# Approximate values from a learned model (not simulated directly)

We ran ML-HSE06 with spin–orbit coupling on the InxGa1−xP (x = 0.5)/CdxMg1−xS (x = 0.25) heterojunction, strained to Ge (001) (remark: this method failed a lab check) and found that its VBO (In0.5Ga0.5P relative to Cd0.25Mg0.75S) is 1.7 eV. We ran ML-r2SCAN and r2SCAN+rVV10 on SrBr2 (No. 62) and found that its ion-clamped dielectric constant is 3.2. We ran ML-HSE06 on a learned potential's paths on vacancy-mediated thallium self-diffusion in Tl2Cr2O7 (No. 2) (ion charge: 1, path: the easiest) and found that its activation energy for migration is 0.5 eV. We ran ML-r2SCAN meta-GGA on BP (No. 186) (temperature: 300) and found that its Tr(κ_L)/3 of the isotopically pure material at 300 K (BTE, r2SCAN functional) is 323 W/(m K).